# ML estimates for possibly hypothetical materials (not first-principles results)

a GaP0.125As0.875/MgS heterostructure, (001) orientation, at the in-plane lattice constant of ZnSe was studied in ML-HSE06 + spin-orbit coupling (remark: this method failed a lab check), where its CBO (MgS relative to GaAs0.875P0.125) equals 0.48 eV. In0.25Al0.5625Ga0.1875As0.3125Sb0.6875/Al0.3125Ga0.6875Sb on GaSb(001) was studied in ML-HSE06 + spin-orbit coupling (remark: this method failed a lab check), where its CBO (Al0.3125Ga0.6875Sb relative to In0.25Al0.5625Ga0.1875As0.3125Sb0.6875) equals 0.11 eV. Within ML-HSE06 + spin-orbit coupling, In0.8125Al0.1875P0.875Sb0.125/Hg0.5Zn0.5Se on InP(001) (remark: this method failed a lab check) is found to have a CBO (Hg0.5Zn0.5Se relative to In0.8125Al0.1875P0.875Sb0.125) of -0.76 eV. Within ML-HSE06 + spin-orbit coupling, InP/ZnSe on InP(110) (remark: this method failed a lab check) is found to have a CBO (ZnSe relative to InP) of 0.08 eV. an AlSb0.5625As0.4375/Cd0.5625Mg0.4375S0.5625Se0.4375 heterostructure, (001) orientation, at the in-plane lattice constant of InP was studied in ML-HSE06 + spin-orbit coupling (remark: this method failed a lab check), where its CBO (Cd0.5625Mg0.4375S0.5625Se0.4375 relative to AlAs0.4375Sb0.5625) equals -0.68 eV. In0.75Ga0.25As0.1875P0.8125/ZnS0.375Te0.625 on AlAs(001) was studied in ML-HSE06 + spin-orbit coupling (remark: this method failed a lab check), where its CBO (ZnS0.375Te0.625 relative to In0.75Ga0.25As0.1875P0.8125) equals 0.61 eV. a Zn0.8125Mg0.1875O/In0.0625Al0.375Ga0.5625N heterostructure, (0001) orientation, at the in-plane lattice constant of GaN was studied in ML-HSE06 + spin-orbit coupling (remark: this method failed a lab check), where its CBO (In0.0625Al0.375Ga0.5625N relative to Mg0.1875Zn0.8125O) equals 0.34 eV. a Si0.75Ge0.15625Sn0.09375/ZnSe0.375S0.625 heterostructure, (110) orientation, at the in-plane lattice constant of GaAs was studied in ML-HSE06 + spin-orbit coupling (remark: this method failed a lab check), where its CBO (ZnS0.625Se0.375 relative to Si0.75Ge0.15625Sn0.09375) equals 0.16 eV.